Approximate values from a learned model for real and hypothetical materials (not first-principles results)

When the aluminum fluoride (10−10)/Cu3Au(111) interface is calculated with ML-r2SCAN+rVV10 with HSE06 band edges, the electron injection barrier is 2.61 eV. We ran ML-r2SCAN+rVV10 with HSE06 band edges on the strontium oxide (110)/iron(110) interface and found that its electron injection barrier is 1.22 eV. We ran ML-r2SCAN+rVV10 with HSE06 band edges on Ir(001) on AlF3(10−10) (rhombohedral trifluoride structure) and found that its electron injection barrier is 3.37 eV. We ran ML-r2SCAN+rVV10 with HSE06 band edges on the lead(II) oxide (001)/nickel(001) interface and found that its electron injection barrier is 0.73 eV. When the cadmium fluoride (111)/zinc(0001) interface is calculated with ML-r2SCAN+rVV10 with HSE06 band edges, the electron injection barrier is 0.28 eV. We ran ML-r2SCAN+rVV10 with HSE06 band edges on Pd(001) on Nb2O5(111) (B-type pentoxide structure) and found that its electron injection barrier is 0.92 eV. We ran ML-r2SCAN+rVV10 with HSE06 band edges on the magnesium titanate (0001)/nickel(111) interface and found that its electron injection barrier is 2.14 eV. We ran ML-r2SCAN+rVV10 with HSE06 band edges on the calcium oxide (110)/molybdenum(110) interface and found that its electron injection barrier is 1.54 eV. When the tin dioxide (100)/rhodium(111) interface is calculated with ML-r2SCAN+rVV10 with HSE06 band edges, the electron injection barrier is 0.20 eV. When the beryllium aluminate (101)/nickel monoaluminide (110) interface is calculated with ML-r2SCAN+rVV10 with HSE06 band edges, the electron injection barrier is 4.30 eV. We ran ML-r2SCAN+rVV10 with HSE06 band edges on the barium tungstate (101)/tantalum(110) interface and found that its electron injection barrier is 1.25 eV. We ran ML-r2SCAN+rVV10 with HSE06 band edges on the rutile-type silica(110)/cadmium(0001) interface and found that its electron injection barrier is 2.51 eV.